Rough figures, taken from calculations and perturbed at random

## monoclinic HfO2 in P21/c, vacancy of Hf next to a vacancy of O
approximate HSE06 results
remark: the host may rearrange around v_Hf–v_O(+1); the host may rearrange around v_Hf–v_O(0)
transition level below conduction band (+1/0): 3.94 eV